Estimates for ideal, clean interfaces

Calculations on R-3m Sb(0001) on C2221 Y3TaO7(110) with ML-r2SCAN+rVV10 (remark: this method failed a lab check: work of separation) yield a W_sep of 0.4 J m⁻².
Calculations on cubic GaAs (100) deposited on cubic AlP (110) with ML-r2SCAN+rVV10 yield a W_sep of 1.56 J m⁻².
Calculations on cubic InTe (100) deposited on orthorhombic RuSb₂ (010) with ML-r2SCAN+rVV10 (remark: this method failed a lab check: work of separation) yield a W_sep of 0.92 J m⁻².
With ML-r2SCAN+rVV10, we obtain for cubic BaTe (100) deposited on monoclinic Zn₃Mo₂O₉ (101) a W_sep of 0.64 J m⁻².
Calculations on Pnma Pd3B(110) on Fm-3m Rh(100) with ML-r2SCAN+rVV10 yield a W_sep of 4.28 J m⁻².
With ML-r2SCAN+rVV10, we obtain for cubic Pt (110) deposited on cubic LaBi (100) a W_sep of 2.9 J m⁻².
Calculations on Ni(111) on SiO2(111) (α-cristobalite structure) with ML-r2SCAN+rVV10 (remark: this method failed a lab check: a work of adhesion's change between two substrates) yield a W_sep of 0.97 J m⁻².
With ML-r2SCAN+rVV10, we obtain for tetragonal HfSiS (001) deposited on cubic Au (111) a W_sep of 0.76 J m⁻².